Output of a DFT surrogate for materials that may not exist (not first-principles results)

Task: estimate the ML-r2SCAN+rVV10 result for monoclinic ZnNiP₂S₆ in P2/m.
Answer: mean electron effective mass 7.1 m_e

Q: What does ML-r2SCAN+rVV10 give for Y(0001) on Zr-ended Zr2SnC(0001) (211 MAX structure) (remark: this method failed a lab check)?
A: The work of separation is 3.02 J/m².

Q: What does ML-r2SCAN meta-GGA give for a ZrH/diamond(110) stack?
A: The interface energy is 2.82 J/m².

Task: estimate the ML-r2SCAN+rVV10 result for the monoclinic CsRb₂Na₂AsP₃ (111̄) surface in P2₁.
Answer: surface energy 0.34 J/m2

Task: estimate the ML-HSE06+SOC result for the Ge/Cd₀.₅₆₂₅Mg₀.₄₃₇₅S interface on a (110) Si₀.₁₂₅Ge₀.₈₇₅ substrate (remark: this method failed a lab check).
Answer: hole barrier from the first layer into the second 2.34 eV

Q: What does ML-HSEsol give for monoclinic gallium zinc phosphide GaZnP₄ in Pc?
A: The electronic permittivity is 9.0.

Q: What does ML-r2SCAN meta-GGA give for tetragonal Sr₃HfZr₃Ru₃ intermetallic in P4₂/mcm?
A: The bulk modulus is 44.9 GPa.

Q: What does ML-r2SCAN meta-GGA give for Br-doped Cu at 550 K?
A: The free energy of segregation to grain boundaries is -1.14 eV.